Estimates, from a fitted model

# ML-estimated average volume per atom [Å³ per atom]; ML-estimated shear modulus [GPa]; ML-estimated energy of formation [eV/atom]; ML-estimated compression modulus [GPa]
K2Co3P4Br4O12 (P21/c): 17.39 17.3 -2.03 30.0
Be₁₃Si₆Sn₈As₂₂ (I-42m, No. 121): 20.1 48.3 -0.21 74
SnSe0.31S1.69: 23.3 21.4 -0.52 32.3
K₂NiS₂O₈: 13.85 23.0 -1.85 42.7
ZnFeW₃O₈: 11.09 69 -1.93 179
Rb₉Eu₃Ge₁₂O₃₂F₂: 16.72 28.3 -2.34 61
Na₂LiP₃H₂O₁₀: 11.40 22.9 -2.31 38.3
ZnGe₂Se₂: 23.5 22.7 -0.44 39.5
CdC₂O₂N₄H: 11.99 11.9 -0.20 25.2
Na₃Y₃Mn₂Fe₄F₂₄: 13.12 29.5 -3.26 77
NaRb2PO4: 16.19 19.2 -2.49 41.5
Ru₂B₂.₉₈Si₀.₀₂: 9.34 175 -0.33 315
NbAg(PSe₃)₂: 23.8 15.0 -0.39 30.4
Sr₂ScAsW₂O₁₂: 12.92 43.1 -2.71 103
SrH₂CrN₃: 12.04 29.2 -0.58 57
Au₂CdO₄: 12.79 46.6 -0.56 135
Rb₂Sm₂Ti₃O₁₀: 13.47 63 -3.29 112
Cs2PH6O6: 13.57 8.7 -1.61 20.3
NaZn4(BN2)3: 11.80 45.5 -0.59 97
KGeH₂C₂S₅Cl (P-1, No. 2): 20.9 6.3 -0.32 10.8
Y₅NO₁₀: 13.24 64 -3.37 147
KBH₂O₄: 11.15 12.7 -1.71 28.1
K2WMo2O10: 15.80 16.7 -2.14 33.0
LiBrF6: 13.42 11.4 -1.45 16.5